{"compound": "hexagonal barium yttrium aluminum oxide Ba₆Y₂Al₄O₁₅", "space_group": "P6₃/m", "method": "ML-r2SCAN shifted to the HSE06 gap", "refractive index at 589 nm": 1.84}